Crystal; Functional; Remark; Work of separation [J/m2]
ZrGeO4(001) (I4_1/a)/SrZrO3(110) (Pm-3m); ML-r²SCAN+rVV10; this method failed a lab check; 1.87